Surrogate-model predictions

At the ML-r²SCAN+rVV10 level, Pt(001) on TaN-ended Ta2N(10−11) (ε-Fe2N structure) (remark: this method has passed no lab check, and failed one on pairs that react) shows a reversible work per unit area to separate the interface into two free surfaces of 4.24 J/m2.